Estimates, from a fitted model

# ML-estimated H_V [gigapascals]; ML-estimated volume per atom [Å³]; ML-estimated Debye temperature θ_D [kelvin]
YPd₂Pb₀.₉Sn₀.₁ is 3.0, 19.5, 185
Ba₂CuO₂Br₂ is 2.6, 22, 219
Zr₀.₄₉Ta₀.₅₁B₂ (P6/mmm) is 21, 9.4, 763
FeAg is 1.8, 14.9, 276
BaGaAgS3 is 2.2, 24, 245
Cd₃Te₂Cl₂ is 0.8, 29, 150
Ce₂Ta₃ (I4̄3d) is 2.8, 23, 156
Au₀.₉₄₆₅Re₀.₀₅₃₅ is 1.5, 16.9, 158
Cr₁.₀₁₅O₀.₀₄S₁.₉₆ is 5.7, 16.6, 378
Ta0.98Mo0.02C0.93 (Fm-3m) is 18, 11.0, 588
AlVTe4 is 1.8, 28, 170
Eu0.96Pt0.04CeCuS3 is 2.4, 22, 263
In₂B₂Te₂MoW₂ is 4.3, 18.2, 225
Ga0.97Fe0.03Sb is 4.2, 28, 265